## RbPaV2O8 (P-3m1)
ML-r2SCAN shifted to the HSE06 gap results
constringence: 23.8

## monoclinic C4H8CuN2O6 (P21/c)
ML-r2SCAN+rVV10 shifted to the HSE06 gap results
static refractive index n(0): 1.596

## rhombohedral Au3CuTe2 (R-3m)
ML-r2SCAN+rVV10 shifted to the HSE06 gap results
RI at 589 nm (polarization ⊥ c): 3.88

## orthorhombic NbK3Te2Se2 (Cmm2), 300 K
ML-r2SCAN+rVV10 results
c-axis lattice thermal conductivity: 0.43 W/(m K)

## hexagonal GaBeFe6 (P-6m2)
ML-r2SCAN results
Poisson ratio (ν): 0.328

## tetragonal TiLiO4 (P42/mnm)
ML-r2SCAN results
lattice vibrational free energy at 298 K: 46 meV/atom

## CaMg26O27 (Fm-3m)
ML-r2SCAN+SOC results
linear spin-splitting coefficient for holes: 0.0000 eV Å

## Al0.875Ga0.125As0.3125Sb0.6875/InAs0.25P0.75 on GaAs(001)
ML-HSE06+SOC results
predicted energy gap of InAs0.25P0.75: 1.14 eV